Q: What does ML-r2SCAN meta-GGA give for a neutral vacant silicon site in Fe2AlSi (space group P4/mmm, tetragonal) (Si-rich)?
A: The formation energy is 2.3 eV.

Task: estimate the ML-r2SCAN meta-GGA result for the a-ZrO2/Sc3Ag interface (remark: a learned potential made the glass; this method failed a lab check).
Answer: effective work function 3.6 eV

Q: What does ML-HSE06 hybrid DFT give for NaCrSi2O6 (space group C2/c, monoclinic) (remark: without LO-TO splitting)?
A: The highest zone-center phonon frequency is 1103 cm⁻¹.

Q: What does ML-r2SCAN+rVV10 give for melt-quenched amorphous Se-Sb-Ta (14 at.% Sb and 14 at.% Ta, balance Se) (remark: a learned potential made the glass)?
A: The formation energy is -0.4 eV/atom.

Q: What does ML-r2SCAN meta-GGA give for a neutral Ag vacancy in Hf3Al8Cu2Ag6 (space group I4/mmm) (Ag-rich)?
A: The formation energy is 0.4 eV.

Task: estimate the ML-r2SCAN+rVV10 result for melt-quenched amorphous Ge-Se-Te-Sb (29 at.% Se, 12 at.% Te and 5 at.% Sb, balance Ge) (remark: a learned potential made the glass).
Answer: Young's modulus 37 GPa

Task: estimate the ML model of the study of a defect (r2SCAN, against HSE06's band edges) result for cobalt on the tin site in TiSn7O16 (space group Immm, orthorhombic) (remark: further charges may be stable).
Answer: defect's formation energy in mid-gap, under the growth that favours it 1.6 eV

Q: What does ML-r2SCAN meta-GGA give for the yttrium–osmium anti-site defect pair in Y2Os2O7 (space group Fd-3m, cubic) (charge: 0)?
A: The energy to exchange two nearby atoms is 3.2 eV.